Surrogate-model predictions

Ba on Hf's site next to P on Hf's site in monoclinic HfO2 (P21/c) was studied in estimated hybrid DFT (HSE06), where its pair binding energy for Fermi level at the host's own trapped hole's level (positive = bound) equals 1.38 eV.

Within estimated hybrid DFT (HSE06), B on Ge's site next to vanadium (V, which isn't a vacancy) on Ge's site in diamond-cubic Ge (Fd-3m) (remark: shallow levels aren't counted) is found to have an E$_c$ − ε(0/2-) of 0.07 eV.

Within ML-hybrid DFT (HSE06), the complex formed by a Pt substitutional and Cr in an interstitial position in Si (remark: shallow levels aren't counted) is found to have an ε(+/0) − E$_v$ of 0.36 eV.

Within surrogate hybrid DFT (HSE06), the complex formed by a P dopant on a Si site and a S dopant on an O site in quartz (SiO$_2$) (No. 154) is found to have a pair binding energy for ($\mathrm{P_{Si}}$-$\mathrm{S_{O}}$)$^{••}$ formed from $\mathrm{P_{Si}}^{•}$ + $\mathrm{S_{O}}^{•}$ (positive = bound) of -1.28 eV.

Na on Mo's site next to interstitial Cu in 2H-MoS2 (P63/mmc) was studied in ML-predicted hybrid DFT (HSE06), where its pair binding energy for ($\mathrm{Na_{Mo}}$-$\mathrm{Cu_{i}}$)′ formed from $\mathrm{Na_{Mo}}$′′ + $\mathrm{Cu_{i}}^{•}$ (positive = bound) equals 1.34 eV.

The complex formed by a Re dopant on a Cd site and a Te vacancy defect in cadmium telluride CdTe was studied in ML-estimated hybrid DFT (HSE06), where its pair binding energy for Fermi level at the valence band maximum (positive = bound) equals -0.6 eV.

Within ML-estimated hybrid DFT (HSE06), Fe on Zr's site next to interstitial Li in monoclinic ZrO2 (P21/c) is found to have a pair binding energy for Fermi level at the conduction band minimum (positive = bound) of 0.79 eV.

Within ML-hybrid DFT (HSE06), the complex formed by a Sr dopant on an Al site and Ni in an interstitial position in α-Al$_2$O$_3$ (No. 167) is found to have a pair binding energy for Fermi level at the valence band maximum (positive = bound) of -0.04 eV.

Within ML-estimated hybrid DFT (HSE06), Cl on C's site next to Cl on C's site in 4H-SiC (P63mc) is found to have a pair binding energy for neutral defects (positive = bound) of 1.17 eV.

The In–vacancy pair moving on the C sublattice in rock-salt TaC (No. 225) was studied in ML-estimated DFT (r2SCAN), where its migration barrier equals 4.81 eV.

The complex formed by a Nb dopant on a Zn site and a Se dopant on an O site in zinc oxide ZnO was studied in estimated hybrid DFT (HSE06), where its pair binding energy for ($\mathrm{Nb_{Zn}}$-$\mathrm{Se_{O}}$)$^{••}$ formed from $\mathrm{Nb_{Zn}}^{••}$ + $\mathrm{Se_{O}}^{×}$ (positive = bound) equals 0.11 eV.

Within ML-estimated hybrid DFT (HSE06), the complex formed by an Al dopant on a Ga site and Cr in an interstitial position in gallium nitride GaN is found to have a pair binding energy for Fermi level in the middle of the gap (positive = bound) of 0.06 eV.

Sb migration by the interstitial mechanism in Sc2O3 (Ia-3) (bixbyite, charge +1) was studied in ML-predicted hybrid DFT (HSE06), where its migration barrier equals 1.24 eV.

Within estimated hybrid DFT (HSE06), B on In's site next to Be on In's site in bixbyite In2O3 (Ia-3) is found to have a pair binding energy for Fermi level at the conduction band minimum (positive = bound) of 0.09 eV.

Within ML-hybrid DFT (HSE06), the complex formed by a Ge dopant on a Si site and a Ta dopant on a Si site in β-Si$_3$N$_4$ (remark: shallow levels aren't counted) is found to have an ε(0/-) − E$_v$ of 3.87 eV.

The complex formed by a B dopant on an Al site and vanadium in an interstitial position in aluminum nitride AlN was studied in ML-predicted hybrid DFT (HSE06) (remark: shallow levels aren't counted), where its ε(+/0) − E$_v$ equals 4.32 eV.

Fe interstitial migration in rutile TiO$_2$ (No. 136) (q=+2) was studied in ML-estimated hybrid DFT (HSE06), where its migration barrier equals 1.25 eV.

Sb interstitial migration in magnesium oxide MgO (q=+3) was studied in surrogate DFT (r2SCAN), where its migration barrier equals 2.17 eV.

Within ML-hybrid DFT (HSE06), the complex formed by a W dopant on a Zn site and interstitial Se in zinc selenide ZnSe is found to have a pair binding energy for ($\mathrm{W_{Zn}}$-$\mathrm{Se_{i}}$)$^{•}$ formed from $\mathrm{W_{Zn}}^{•}$ + $\mathrm{Se_{i}}^{×}$ (positive = bound) of 0.72 eV.

Within surrogate hybrid DFT (HSE06), the W–vacancy pair moving on the Ge sublattice in rutile GeO$_2$ (No. 136) (q=-2) is found to have a migration barrier of 3.53 eV.

The complex formed by a P dopant on a Ga site and Cl in an interstitial position in gallium arsenide GaAs was studied in ML-predicted hybrid DFT (HSE06), where its pair binding energy for ($\mathrm{P_{Ga}}$-$\mathrm{Cl_{i}}$)′ formed from $\mathrm{P_{Ga}}^{×}$ + $\mathrm{Cl_{i}}$′ (positive = bound) equals 0.92 eV.

Ga on O's site next to interstitial H in hexagonal La2O3 (P-3m1) was studied in ML-predicted hybrid DFT (HSE06), where its pair binding energy for ($\mathrm{Ga_{O}}$-$\mathrm{H_{i}}$)′′ formed from $\mathrm{Ga_{O}}$′ + $\mathrm{H_{i}}$′ (positive = bound) equals 0.51 eV.

Within ML-hybrid DFT (HSE06), S on C's site next to interstitial vanadium (V, which isn't a vacancy) in C (Fd-3m) is found to have a pair binding energy for ($\mathrm{S_{C}}$-$\mathrm{vanadium_{i}}$)$^{••}$ formed from $\mathrm{S_{C}}^{•}$ + $\mathrm{vanadium_{i}}^{•}$ (positive = bound) of 0.4 eV.

The P–vacancy pair moving on the Ti sublattice in titanium nitride TiN was studied in ML-estimated DFT (r2SCAN), where its migration barrier equals 3.44 eV.

Within estimated hybrid DFT (HSE06), the complex formed by a Be dopant on a B site and a Ca dopant on a B site in zinc-blende BN (remark: shallow levels aren't counted) is found to have an E$_c$ − ε(+/0) of 5.5 eV.

The Y–vacancy pair moving on the Zn sublattice in zinc-blende ZnS (No. 216) (q=-1) was studied in ML-estimated hybrid DFT (HSE06), where its migration barrier equals 1.54 eV.

As migration by the interstitial mechanism in YF3 (Pnma) (orthorhombic, charge +1) was studied in surrogate hybrid DFT (HSE06), where its migration barrier equals 1.05 eV.

The complex formed by a Fe dopant on a Ga site and a Nb dopant on a Ga site in monoclinic Ga$_2$O$_3$ was studied in ML-predicted hybrid DFT (HSE06), where its pair binding energy for ($\mathrm{Fe_{Ga}}$-$\mathrm{Nb_{Ga}}$)$^{×}$ formed from $\mathrm{Fe_{Ga}}^{×}$ + $\mathrm{Nb_{Ga}}^{×}$ (positive = bound) equals 0.37 eV.

The complex formed by a Li dopant on a La site and a La vacancy defect in rhombohedral AlLaO$_3$ (No. 167) was studied in surrogate hybrid DFT (HSE06) (remark: shallow levels aren't counted), where its ε(-/2-) − E$_v$ equals 0.85 eV.

The complex formed by a Si dopant on an O site and a Sr dopant on a Zn site in indium gallium zinc oxide InGaZnO$_4$ (No. 10) (an ordered alloy) was studied in estimated hybrid DFT (HSE06) (remark: shallow levels aren't counted), where its ε(5+/4+) − E$_v$ equals 0.78 eV.

The complex formed by a Ti dopant on an In site and a P vacancy defect in indium phosphide InP was studied in estimated hybrid DFT (HSE06), where its pair binding energy for neutral defects (positive = bound) equals 0.67 eV.

Within ML-hybrid DFT (HSE06), Hf on Ga's site next to a vacancy of Ga in zinc-blende GaP (F-43m) is found to have a pair binding energy for Fermi level at the conduction band minimum (positive = bound) of 1.25 eV.